orthorhombic C₅H₂AgN₅ (space group Pna2₁, no. 33)
functional: ML-DFT-r2SCAN
remark: without LO-TO splitting
maximum zone-center phonon frequency (no LO-TO splitting): 3105 1/cm

cubic InSb(100) on top of tetragonal Bi₂OS₂(001)
functional: ML-r2SCAN+rVV10 with HSE06 band edges
valence band offset (InSb relative to Bi₂OS₂): 1.43 eV

orthorhombic Sb₂Se₂SO₁₂ (space group Pbcn, no. 60)
functional: ML-DFT-HSE06
estimated bandgap: 4.65 eV

orthorhombic TaAg₃Te₃Se (space group Pmn2₁, no. 31)
functional: ML-DFT-r2SCAN
CBM effective mass: 1.39 m_e

tetragonal Ti₂Ba₃O₇ (space group I4/mmm, no. 139)
functional: ML-PBE0
optical permittivity ε_opt: 4.74

orthorhombic Ni₄Nb₂TiMg (space group Pmma, no. 51), (111) surface plane
functional: ML-DFT-r2SCAN
WF: 3.91 eV

amorphous HfO₂ covered by crystalline Ta₃Ti
functional: ML-DFT-r2SCAN
remark: a learned potential made the glass
W_sep (unrelaxed): 3.57 J/m2

orthorhombic PtNb₅C₂ (space group Immm, no. 71), (011) surface plane
functional: ML-DFT-r2SCAN
WF: 3.79 eV

Au, dilute Cu dopant
functional: ML-DFT-r2SCAN
solution energy relative to the elemental solute: 0.02 eV

tetragonal Cr₂VLiSO₄ (space group P4̄m2, no. 115)
functional: ML-DFT-r2SCAN
remark: without LO-TO splitting
maximum zone-center phonon frequency (no LO-TO splitting): 667 1/cm

hexagonal MgBa₄ (space group P6̄m2, no. 187), (101̄1) surface plane
functional: ML-DFT-r2SCAN
surface energy: 0.34 J/m2

orthorhombic AlMg₃Sb₃ (space group Cmce, no. 64), at 300 K
functional: ML-r2SCAN+rVV10
monoisotopic lattice thermal conductivity: 1.17 W/m-K